Output of a DFT surrogate for materials that may not exist

ML-r2SCAN+rVV10 run on a-Ga₂₃.₅Sn₁₃.₈O₆₂.₈ (remark: a learned potential made the glass) finished: mass density ρm = 5.9 g/cm^3
ML-r2SCAN+rVV10 with HSE06 band edges run on MgSe (100) (Fm3̄m)/Ge (111) (Fd3̄m) heterojunction finished: valence band step from Ge to MgSe = -2.1 eV
ML-DFT-r2SCAN run on BaRhAl₄ [Pmma, orthorhombic] finished: predicted Eg = 0.0 eV
ML-r2SCAN+rVV10 run on PrBi₂AuO₄ [Pm, monoclinic] (remark: 4f levels left out) finished: predicted Eg = 0.7 eV
ML-DFT-r2SCAN run on amorphous SiO2/HfO2 with an oxide layer of 75% Ce and 25% Mo (remark: a learned potential made the glass; this method failed a lab check; the HfO2 is largely crystalline) finished: threshold voltage shift = -0.47 V
ML-DFT-r2SCAN run on Mg2RhCu3 [R-3m], (10-11) surface finished: WF = 3.5 eV
ML-DFT-r2SCAN run on SrPb₂O₅(001) surface [Cmcm, orthorhombic] finished: surface energy per unit area = 0.7 J/m^2
ML-DFT-r2SCAN run on SrZr₃N₄ [R3̄m, rhombohedral] finished: E_form = -1.8 eV atom⁻¹